Task: estimate the ML-HSE06 + spin-orbit coupling result for Zn0.3125Cd0.6875S0.25Se0.5625Te0.1875/In0.375Al0.625As on InP(110) (remark: this method failed a lab check).
Answer: ΔE_c (second layer relative to the first layer) 0.54 eV

Q: What does ML-r2SCAN give for Cs2PdS2 in Cmc21 (remark: without LO-TO splitting)?
A: The maximum zone-center phonon frequency (no LO-TO splitting) is 316 cm^-1.

Q: What does ML-r2SCAN give for VCo3Zn2 in Cmmm?
A: The Drude plasma energy ħΩ_p is 2.63 eV.

Q: What does ML-r2SCAN give for ErNiSb in F-43m?
A: The bulk modulus B_0 is 103 GPa.

Task: estimate the ML-r2SCAN with HSE06 band edges result for the Ni4B3–AlN (0001) interface (remark: this method failed a lab check).
Answer: electron barrier height 3.02 eV

Task: estimate the ML-r2SCAN result for NbRh3 on InAs(001).
Answer: interface energy E_int 0.80 J/m2

Task: estimate the ML-r2SCAN+rVV10 result for the interface between Be (0001) and Ti2N (111) (remark: this method failed a lab check).
Answer: reversible work per unit area to separate the interface into two free surfaces 2.86 J/m2

Task: estimate the ML-r2SCAN result for Ti and Bi on each other's sites in Bi2MgTiO6 in R3 (charge: 0).
Answer: total energy change on exchanging the positions of two nearby atoms 2.09 eV

Q: What does ML-HSE06 + spin-orbit coupling give for the interface of InGaAs (In fraction 0.875) with InAlP (In fraction 0.6875) (substrate: In0.5625Ga0.4375As(001)) (remark: this method failed a lab check)?
A: The ΔE_v (first layer relative to the second layer) is 0.57 eV.

Task: estimate the ML-r2SCAN+rVV10 result for Rb2In3OsBr5F4 in Pnma.
Answer: electron effective mass m* 4.1 m_e

Task: estimate the ML-r2SCAN+rVV10 result for a BAs (110) (F-43m)/BaS (100) (Fm-3m) stack (remark: this method failed a lab check).
Answer: work per unit area to separate the interface into two free surfaces 0.34 J/m2

Task: estimate the ML-r2SCAN with HSE06's shift result for amorphous Ta87B7N6 oxide (remark: a learned potential made the glass; this method failed a lab check).
Answer: estimated Tauc gap energy E_T 4.55 eV

Task: estimate the ML-r2SCANh result for LaTa3O6 in Pcca.
Answer: formation energy from the elements -3.05 eV per atom

Task: estimate the ML-r2SCAN result for V2BN in Cmcm.
Answer: estimated band gap 0.00 eV

Task: estimate the ML-r2SCAN+rVV10 result for SrHfON glass (36.6 at.% Sr, 10.9 at.% Hf, 40.4 at.% O and 12.1 at.% N) (remark: a learned potential made the glass).
Answer: Young's modulus 62 GPa

Task: estimate the ML-r2SCAN result for NAu14Al in P4/mmm.
Answer: estimated band gap 0.00 eV